# A fitted model's guesses for materials that may not exist (not simulated directly)

Task: estimate the ML-r2SCAN result for tetragonal P$_2$Pd$_4$Y [P4$_2$/mnm].
Answer: universal anisotropy index 0.4

Q: What does ML-r2SCAN give for Si4AlN [Cmcm]?
A: The universal anisotropy index is 0.4.

Q: What does ML-r2SCAN give for orthorhombic CaCoIr [Imma]?
A: The universal anisotropy index is 0.4.

Task: estimate the ML-r2SCAN result for orthorhombic CoZr$_4$ [Cmmm].
Answer: universal anisotropy index 0.3

Task: estimate the ML-r2SCAN result for PtTi3Se6 [R-3].
Answer: universal anisotropy index 0.4

Task: estimate the ML-r2SCAN result for trigonal Au$_2$BPd$_3$ [P$\bar{3}$m1].
Answer: universal anisotropy index 1.5

Q: What does ML-r2SCAN give for tetragonal Mg$_{12}$Ti [I4/mmm]?
A: The universal anisotropy index is 0.4.

Task: estimate the ML-r2SCAN result for orthorhombic Rh$_4$Sc$_3$Ta$_4$ [Immm].
Answer: universal anisotropy index 0.5

Q: What does ML-r2SCAN give for Ca12Mg4Zr2Al3Ir6 [Im-3]?
A: The universal anisotropy index is 0.19.

Task: estimate the ML-r2SCAN result for monoclinic Ga$_2$Mg$_2$Pt [C2/m].
Answer: universal anisotropy index 1.6

Q: What does ML-r2SCAN give for rhombohedral Am$_3$O$_3$S [R$\bar{3}$]?
A: The universal anisotropy index is 0.3.

Task: estimate the ML-r2SCAN result for Sr2Pt6SnSe [R-3m].
Answer: universal anisotropy index 1.2

Task: estimate the ML-r²SCAN+rVV10 result for monoclinic CdMgTe$_2$ [Pm].
Answer: universal anisotropy index 0.8

Task: estimate the ML-r2SCAN result for orthorhombic CoPd$_6$Sc [Immm].
Answer: universal anisotropy index 1.1

Task: estimate the ML-r2SCAN result for Mg3TiNi8 [R3m].
Answer: universal anisotropy index 0.18

Q: What does ML-r2SCAN give for tetragonal NNbV [P4/nmm]?
A: The universal anisotropy index is 0.4.

Q: What does ML-r2SCAN give for monoclinic BaCaNiO$_3$ [C2/m]?
A: The universal anisotropy index is 0.8.

Q: What does ML-r2SCAN give for orthorhombic CaSSeZn [Cmc2$_1$]?
A: The universal anisotropy index is 0.8.

Q: What does ML-r2SCAN give for Y2Ni4OsGe3 [P-4m2]?
A: The universal anisotropy index is 0.4.

Task: estimate the ML-r2SCAN result for cubic Hf$_2$MoPt [Fm$\bar{3}$m].
Answer: universal anisotropy index 0.16

Task: estimate the ML-r2SCAN result for tetragonal Co$_2$Lu$_3$Rh$_2$Zr$_3$ [P$\bar{4}$m2].
Answer: universal anisotropy index 0.16

Task: estimate the ML-r2SCAN result for tetragonal Fe$_4$Ge$_4$Pr$_3$Sm [P4/nmm].
Answer: universal anisotropy index 0.6

Task: estimate the ML-r2SCAN result for InO2 [Pbca].
Answer: universal anisotropy index 0.28

Task: estimate the ML-r2SCAN result for orthorhombic N$_2$ScU [Pnma].
Answer: universal anisotropy index 0.09